Task: estimate the ML-r²SCAN+rVV10 with HSE06 band edges result for cubic MgSe2(110) on top of Ruddlesden-Popper Ba2ZrS4(101).
Answer: VBO (film relative to the substrate) 0.31 eV

Q: What does ML-DFT (r2SCAN) give for Ra2UO2(VO4)2 (space group C2/m)?
A: The hole mass is 6.7 m₀.

Q: What does ML-r²SCAN with HSE06 band edges give for SiGe(100) contacted by ZrC (remark: this method failed a lab check)?
A: The n-SBH is 0.53 eV.

Q: What does ML-r²SCAN+rVV10 give for ML SnS contacted by Zn(10-10)?
A: The ideal work of separation (unrelaxed) is 0.52 J m⁻².

Task: estimate the ML-r²SCAN+rVV10 with HSE06 band edges result for Pnma Sb2S3(100) on Fm-3m GeTe(111).
Answer: VBO (film relative to the substrate) -1.70 eV

Task: estimate the ML-r²SCAN+rVV10 result for a film of orthorhombic Ba5Sb4(100) on cubic GaP(100) (remark: this method failed a lab check).
Answer: separation work 1.44 J m⁻²

Task: estimate the ML-DFT (r2SCAN) result for hexagonal ZrSc2Ti10CO4(10-13) (space group P63/mmc).
Answer: surface energy σ 1.97 J m⁻²

Q: What does ML-r²SCAN+U on a learned potential's paths give for Zn vacancy hopping in orthorhombic Zn3(BO3)2 (space group Pnnm) (ion charge: 2, path: the easiest)?
A: The migration barrier is 0.69 eV.

Task: estimate the ML-r²SCAN+rVV10 with HSE06 band edges result for hexagonal InGaO3(0001) covered by hexagonal Mo2GaC(0001) (remark: this method failed a lab check).
Answer: n-SBH -0.01 eV

Task: estimate the ML-r²SCAN+rVV10 result for a film of orthorhombic BaSiO3(001) on monoclinic CoGe(001) (remark: this method failed a lab check).
Answer: separation work 1.22 J m⁻²

Task: estimate the ML-DFT (r2SCAN) result for monoclinic AlZn11Ga (space group C2/m).
Answer: modulus of rigidity 27.3 GPa

Task: estimate the ML-r²SCAN+rVV10 result for orthorhombic RbBaI3 (space group Pnma).
Answer: E_form -1.91 eV atom⁻¹

Q: What does ML-DFT (r2SCAN) give for triclinic BP2PtSe2S6 (space group P-1) (T = 300 K)?
A: The κL (isotopically pure) is 3.03 W/(m·K).

Task: estimate the ML-r²SCAN+rVV10 with HSE06 band edges result for Fm-3m Pt(100) on Ima2 Ba2In2O5(100) (remark: this method failed a lab check).
Answer: n-SBH 1.39 eV

Task: estimate the ML-HSE06 + SOC result for Zn0.1875Cd0.8125Se/InAs0.6875P0.3125 on InP(001) (remark: this method failed a lab check).
Answer: VBO (first layer relative to the second layer) -0.71 eV

Task: estimate the ML-DFT (r2SCAN) result for Li and As on each other's sites in K2LiAs3P6O24 (space group P21/c) (charge: 0).
Answer: formation energy of a pair of neighbouring anti-site defects 2.30 eV

Task: estimate the ML-DFT (r2SCAN) result for monoclinic Sc2AsSe (space group C2/m).
Answer: E_form -1.76 eV atom⁻¹

Q: What does ML-DFT (r2SCAN) give for W at infinite dilution in hexagonal Sc (space group P63/mmc)?
A: The solution energy relative to the elemental solute is 1.30 eV.

Q: What does ML-r²SCAN+rVV10 give for a film of orthorhombic ScAlN2(010) [wurtzite (10-10)] on rhombohedral ScAlCO(01-12) (remark: this method failed a lab check)?
A: The separation work is 1.65 J m⁻².

Task: estimate the ML-r²SCAN+rVV10 result for the (211) surface of Bi3Au3Sb4 (space group I-43d) (from the bulk band edges).
Answer: ionization potential 4.88 eV

Task: estimate the ML-r²SCAN+rVV10 result for ML TiS3 contacted by ZrC(100).
Answer: ideal work of separation (unrelaxed) 0.69 J m⁻²

Task: estimate the ML-r²SCAN+rVV10 result for cubic SrNiZn3 (space group Pm-3m).
Answer: modulus of rigidity 32.6 GPa

Task: estimate the ML-DFT (r2SCAN) result for monoclinic Zr2CuSi (space group P21/c).
Answer: predicted bandgap energy 0.00 eV

Task: estimate the ML-r²SCAN+rVV10 result for ML Sb2Te3 contacted by ZrSiSe.
Answer: ideal work of separation (unrelaxed) 0.31 J m⁻²

Task: estimate the ML-r²SCAN+rVV10 result for trigonal TiMo2(10-10) (space group P-3m1).
Answer: surface energy σ 3.16 J m⁻²

Task: estimate the ML-DFT (r2SCAN) result for monoclinic ordered SnTe0.75Se0.25(1 1 0) (space group Pm).
Answer: surface energy σ 0.21 J m⁻²

Task: estimate the ML-DFT (r2SCAN) result for Sr3CdTa2O9 (space group P-3m1).
Answer: ε∞ (r2SCAN) 4.18

Task: estimate the ML-r²SCAN+U result for monoclinic RbSrCrO4 (space group P21/m).
Answer: bulk elastic modulus 39.7 GPa

Task: estimate the ML-r²SCAN+rVV10 result for ML MoS2 contacted by PdTe2.
Answer: ideal work of separation (unrelaxed) 0.28 J m⁻²

Q: What does ML-DFT (r2SCAN) give for tetragonal La2ScCd5 (space group I4/mmm)?
A: The ħω_p is 3.32 eV.

Q: What does ML-DFT (r2SCAN) give for orthorhombic RbPO2 (space group Pbcm)?
A: The modulus of rigidity is 10.7 GPa.

Task: estimate the ML-r²SCAN+rVV10 result for a neutral vacant Bi site (Vac_Bi) in orthorhombic Pa2Bi6Te3S4 (space group Pmmm) (Bi-rich conditions).
Answer: defect formation energy 0.00 eV